Machine-learning estimates, not calculations

Within surrogate HSE06, a S_O-Ni_i pair in alpha-Al2O3 (remark: shallow levels aren't counted) is found to have an E(4+/3+) - E_VBM of 0.58 eV.